Calculated results with some random noise added

α-Al2O3, F substituting for O | approximate HSE06 | transition level above valence band (+1/-1): 8.18 eV